Machine-learning estimates, not calculations

## hexagonal GaN, Zn_Ga substitutional defect and interstitial O on neighbouring sites
ML-predicted HSE06 results
fixed-charge binding energy for Zn_Ga(-1) + O_i(0) → Zn_Ga–O_i(-1): 0.16 eV

## α-Al2O3 in R-3c, In_Al substitutional defect next to Be substituting for Al
estimated HSE06 results
binding energy, neutral complex from neutral partners: 0.23 eV